Surrogate-model predictions

| compound | method | remark | interfacial work of separation [J/m²] |
|---|---|---|---|
| Cu(111)/LaPO4(010) | surrogate r2SCAN+rVV10 | this method failed a lab check: a work of adhesion's change between two substrates | 0.58 |